# Neural-network predictions (not calculations)

We ran ML-DFT (r2SCAN) on Rb3NdSb2O6 in No. 164 (remark: 4f levels left out) and found that its estimated bandgap is 3.3 eV.

When an InP/Zn0.875Cd0.125S0.5Te0.5 heterostructure, (110) orientation, at the in-plane lattice constant of InP is calculated with ML-HSE06+SOC (remark: this method failed a lab check), the conduction band lineup (Zn0.875Cd0.125S0.5Te0.5 measured from InP) is 0.4 eV.